Surrogate-model predictions for possibly hypothetical materials:

Calculations on the point defect V_Se^0 in In2SbSe (P-3m1) (selenium chemical potential at its upper limit) with ML-r²SCAN+rVV10 yield a formation energy of 2.74 eV.
With ML-r²SCAN, we obtain for the point defect V_Mo^0 in TiMoSi (P-6m2) (molybdenum chemical potential at its upper limit) a formation energy of 1.93 eV.
With ML-GGA-PBEsol, we obtain for the point defect V_O^0 in Pb4SnIr3O14 (R-3m) (oxygen chemical potential at its upper limit) a formation energy of 0.11 eV.
With ML-r²SCAN+rVV10, we obtain for the point defect V_Na^0 in Na3OsH7 (P4_2/mnm) (sodium chemical potential at its upper limit) a formation energy of 2.39 eV.
With ML-r²SCAN, we obtain for the point defect V_C^0 in TiTaC (P4/nmm) (carbon chemical potential at its upper limit) a formation energy of 2.87 eV.
With ML-r²SCAN, we obtain for the point defect V_Nd^0 in Nd4Ag3Al (Amm2) (neodymium chemical potential at its upper limit) a formation energy of 2.12 eV.
With ML-r²SCAN, we obtain for the point defect V_Ru^0 in Mg2RuGe (Fm-3m) (ruthenium chemical potential at its upper limit) a formation energy of -0.15 eV.
Calculations on the point defect V_W^0 in Zr2W3Ge4 (P2_1/c) (tungsten chemical potential at its upper limit) with ML-r²SCAN yield a formation energy of -0.07 eV.
Calculations on the point defect V_Cu^0 in Cu9Ge (Pmmm) (copper chemical potential at its upper limit) with ML-r²SCAN yield a formation energy of 0.61 eV.
With ML-r²SCAN, we obtain for the point defect V_N^0 in C6H3O2NCl2 (P-1) (nitrogen chemical potential at its upper limit) a formation energy of 1.51 eV.
Calculations on the point defect V_Ge^0 in Tl2ZnGeTe4 (I-42m) (germanium chemical potential at its upper limit) with ML-r²SCAN+rVV10 yield a formation energy of 1.71 eV.
Calculations on the point defect V_Cu^0 in CuZnSn (F-43m) (copper chemical potential at its upper limit) with ML-r²SCAN yield a formation energy of 0.51 eV.
Calculations on the point defect V_S^0 in Y3Sc5S8 (R-3m) (sulfur chemical potential at its upper limit) with ML-r²SCAN yield a formation energy of 4.31 eV.
Calculations on the point defect V_O^0 in HgNiSiO4 (Pnma) (oxygen chemical potential at its upper limit) with ML-r²SCAN+U yield a formation energy of 3.06 eV.
Calculations on the point defect V_Os^0 in Th2Os12P7 (P-6) (osmium chemical potential at its upper limit) with ML-r²SCAN yield a formation energy of 0.50 eV.
With ML-r²SCAN, we obtain for a neutral O vacancy in Ba2WTeO8 (P1) (O-rich) a formation energy of 1.66 eV.